Approximate values from a learned model for real and hypothetical materials (not first-principles results).

We ran ML-r²SCAN+rVV10 on Bi4InTe7 (P-3m1) and found that its lightness in the CIE L*a*b* color space is 84.
When HfPt$_2$Ge (No. 63) is calculated with ML-DFT (r2SCAN), the lightness in the CIE L*a*b* color space is 76.